Approximate values from a learned model (not first-principles results)

* monoclinic barium zinc arsenide (Ba3Zn2As4) (C2/m), neutral Ba vacancy, Ba-rich: ML-r2SCAN+rVV10 change of net moment 0.00 μB
* Na2UO4 (Pbca), Rh on Na's site: ML-r2SCAN, against HSE06's band edges defect's deepest level, from the nearer band edge 1.62 eV
* trigonal calcium iron palladium oxide (CaFePdO6) (P312): ML-r2SCAN shifted to the HSE06 gap efficiency of an ideal solar cell 0.5 μm thick by direct absorption 27.3 %
* tetragonal gallium iridium cobalt silicide (Ga2Ir4CoSi3) (P-4m2): ML-r2SCAN wavelength (dip in reflectance) 501 nm
* trigonal Pr7GdVMo8As7O48 (P-31c): ML-r2SCAN+U vibrational free energy (600 K) -49 meV/atom
* Nb3ScN4 (Pm-3m): ML-r2SCAN hydrostatic bulk modulus 293 GPa
* amorphous Al38Hf32Si30 oxide: ML-r2SCAN+rVV10 (remark: a learned potential made the glass) mean coordination of the cations 4.89
* orthorhombic barium bismuth indium sulfide (Ba2BiInS5) (Cmc21): ML-r2SCAN+rVV10 estimated gap slope with log volume 0.28 eV